Surrogate-model predictions

compound  theory  remark  ideal work of separation [J/m²]
gallium nitride (11-20) (P6_3mc) with a tantalum nitride (11-20) (P-6m2) overlayer  ML-predicted r2SCAN+rVV10  this method failed a lab check: work of separation  2.8
P4/mmm BaNb7O9(001) on Pm-3m LaPb3(110)  ML-predicted r2SCAN+rVV10  -  1.3
I-4 Ni3P(110) on Im-3m Li(110)  ML-predicted r2SCAN+rVV10  -  2.3
Im-3m Cr(110) on Im-3 IrAs3(110)  ML-predicted r2SCAN+rVV10  this method failed a lab check: work of separation  3